Learned estimates of DFT results for known or invented materials (not calculations).

ML-r²SCAN gives orthorhombic AlPt₂Y₆ (space group #71) a states at Fermi level of 0.8 per eV per atom.